hexagonal La<sub>5</sub>Si<sub>3</sub> (P6<sub>3</sub>/mcm), (10-12) surface plane by ML-DFT (r2SCAN) -> surface energy 0.8 J/m2
GaAs(001)–ZrTe<sub>3</sub> interface by ML-DFT (r2SCAN) -> interface energy 0.5 J/m²
ScSeS (P21), S migration by the vacancy mechanism, path: the easiest by ML-r²SCAN on a learned potential's paths -> migration barrier 1.1 eV
amorphous Si41Y41Al18 oxide by ML-DFT (r2SCAN) (remark: a learned potential made the glass) -> formation energy -3.3 eV/atom
wurtzite-stannite Cu<sub>2</sub>HgSiSe<sub>4</sub>(110)/tetragonal CuInS<sub>2</sub>(110) heterojunction by ML-r²SCAN+rVV10 with HSE06 band edges -> valence offset (film less substrate) 0.1 eV
tetragonal Sc<sub>3</sub>Sb<sub>2</sub> (P4/nmm), single Sb ↔ Sc site swap, charge: 0 by ML-r²SCAN+rVV10 -> energy to exchange two nearby atoms 4.6 eV
fcc copper, Ag as a dilute alloying solute by ML-DFT (r2SCAN) -> heat of solution from its element 0.6 eV
Li3NbO3 (Pnma), (001) surface by ML-DFT (r2SCAN) -> ionization potential 2.1 eV
rhombohedral Nb<sub>6</sub>CaCs<sub>2</sub>Cl<sub>18</sub> (R-3) by ML-r²SCAN+rVV10 -> hole mass 8 m_e
trigonal CrW<sub>7</sub> (P-31m) by ML-DFT (r2SCAN) -> plasma frequency 5.7 eV
Ge(110)–Be<sub>4</sub>B interface by ML-DFT (r2SCAN) -> interface energy 1.4 J/m²
triclinic C<sub>28</sub>H<sub>32</sub>O<sub>4</sub>S<sub>2</sub> (P-1), (101) surface plane by ML-DFT (r2SCAN) -> ionization potential 5.4 eV
BaMgGa2Al (I-4m2) by ML-r²SCAN, quasi-harmonic to first order -> mean linear thermal expansion at 300 K by r2SCAN 16 10⁻⁶/K
cubic ScNaC (F-43m), (110) surface plane by ML-DFT (r2SCAN) -> ionization potential 2.7 eV
orthorhombic GaY<sub>4</sub>SbS<sub>9</sub> (Aea2), (010) surface plane by ML-r²SCAN+rVV10 -> ionization potential 6.2 eV
tetragonal Pt<sub>6</sub>IrFe<sub>2</sub>Be<sub>12</sub>Zr (P4/mmm) by ML-DFT (r2SCAN) -> predicted band gap 0.0 eV